Estimates, from a fitted model

For each compound: ML-estimated zero-frequency dielectric constant; ML-estimated Young's modulus [gigapascals]
B₀.₉₉Al₀.₀₁P: 9.3 350
Ba2Sn5O12: 14.5 160
CaNiOS: 13.7 90
CuBi2S4: 42.6 47
Al3CsO24P6Se2: 6.4 90
YbBrS: 9.7 43
Sr₂Mg₀.₉₉Zn₀.₀₁TeO₆ (space group Fm-3m): 14.1 200
Na₂Sb₄O₁₁: 11.0 170
Sr₄PrB₃S₁₀: 10.9 54
SnO(SeO₄): 8.1 77
Ca₆La₂C₄O₁₇: 11.3 100
Sc₂CdIBr₇: 7.7 23
BaSiAs2O8: 8.8 110
LuBe2B5O11: 7.0 210
MnFeP₃O₁₀: 8.4 120
AlH6BrSe4: 5.9 15
Sr₃O₄: 12.5 110
Gd₂FeCoS₆: 21.4 90
Li₀.₉H₀.₁IO₃: 7.8 49
AsCdKO₄ (space group P2₁/c): 8.1 55
Ca₅NbTa₃O₁₅ (space group P-3m1): 33.6 190
CaMg₂O₁₁Ru₄: 17.6 210
KNbZnO₄: 9.6 63
MgTa₂S₆ (space group Pbcn): 27.7 69